Surrogate-model predictions

Compound; Case; Method; Remark; Trap level E_t − E_v (-1/+1) [eV]
monoclinic zirconia; Li interstitial complexed with Ge replacing Zr; estimated hybrid DFT (HSE06); shallow levels aren't counted; 3.55